Calculated results with some random noise added

baddeleyite-type HfO<sub>2</sub>, nearest-neighbor V<sub>O</sub>–Al<sub>Hf</sub> pair; approximate HSE06; association energy for (Al<sub>Hf</sub>-V<sub>O</sub>)[2+] formed from Al<sub>Hf</sub>[0] + V<sub>O</sub>[2+] (energy cost of separating the pair): 0.55 eV
zinc-blende SiC, nearest-neighbor V<sub>C</sub>–N<sub>C</sub> pair; approximate HSE06; association energy for (N<sub>C</sub>-V<sub>C</sub>)[2+] formed from N<sub>C</sub>[+] + V<sub>C</sub>[+] (energy cost of separating the pair): -0.22 eV